| Formula | Space group | Method | Remark | Estimated V(∂Eg^dir/∂V) [eV] |
|---|---|---|---|---|
| GdDyCu2O6 | Pnnm | ML-r2SCAN+U | 4f levels left out | 0.27 |
| Bi2CuO3(SO4) | R-3m | ML-r²SCAN | - | -0.23 |